Machine-learning estimates

- amorphous Mo79Zr21 oxide: ML-DFT-r2SCAN (remark: a learned potential made the glass) dielectric constant κ (static) 13.4